Values estimated by a neural network for known or invented materials (not simulated directly)

crystalline PdW gate on amorphous Al2O3 | ML-r²SCAN (remark: a learned potential made the glass) | unrelaxed work of separation: 2.0 J/m²
SrScCu2 (No. 123), (001) facet | ML-r²SCAN | WF: 2.5 eV
W(110) on LiGaO2(010) (β-NaFeO2 structure) | ML-r²SCAN+rVV10 (remark: this method failed a lab check) | work of separation: 2.2 J/m²
K2NaGaF6 (No. 225), temperature: 300 | ML-r²SCAN | Tr(κ_L)/3 of the isotopically pure material at 300 K (BTE, r2SCAN functional): 1.6 W m⁻¹ K⁻¹
CeInCu2NiSbRh2 (F-43m) | ML-r²SCAN | estimated band gap E_g: 0.0 eV
R-3m Bi4Se3(0001) on P4/nmm ThOS(001), fit 2 | ML-r²SCAN+rVV10 with HSE06 band edges (remark: this method failed a lab check) | n-SBH: 0.0 eV
F-43m SiC(110) on Pm-3m RbCaF3(100) | ML-r²SCAN+rVV10 with HSE06 band edges | VBO (SiC − RbCaF3): 5.0 eV
Ge5As4P25 (No. 2) | ML-r²SCAN+rVV10 | average electron effective mass: 0.9 m_0